Estimated by a model fitted to DFT

- CuAl (001) [C2/m] on top of ZnTe (100) [F-43m]: surrogate r2SCAN+rVV10 (remark: this method failed a lab check: work of separation) work of separation 1.27 J m⁻²
- PtSn (10-11) [P6₃/mmc] on top of Hf (10-10) [P6₃/mmc]: surrogate r2SCAN+rVV10 work of separation 4.01 J m⁻²